Rough figures, taken from calculations and perturbed at random

N on O's site next to Y on Hf's site in HfO2 (space group Pca21) was studied in approximate hybrid DFT (HSE06) (remark: N_O–Y_Hf(+4) has rearranged away from the named sites; N_O–Y_Hf(+4) may not be converged; the host may rearrange around N_O(+5); N_O(+5) may not be converged), where its E_bind (positive means attraction) for N(O)^5+ + Y(Hf)^- → (N(O)-Y(Hf))^4+ equals 0.8 eV.
Within approximate hybrid DFT (HSE06), B replacing C next to B replacing Si in 4H-carborundum (space group #186) is found to have an E_bind (positive means attraction) for E_F at the VBM of 1.7 eV.